Machine-learning estimates for possibly hypothetical materials (not calculations)

Calculations on one antimony and one potassium atom with their lattice sites swapped in Cd1 K1 Sb1 (P4/nmm) (charge: 0) with ML-r2SCAN yield an energy cost of swapping two nearby atoms of 3.10 eV.

Calculations on Hg3UO6 (R-3) with ML-r2SCAN yield an ε(0) of 15.4.